Machine-learning estimates, not calculations

At the ML-predicted HSE06 level, the C_i-Mn_i complex in monoclinic HfO2 shows a binding energy of the pair in charge state +6 of -1.33 eV.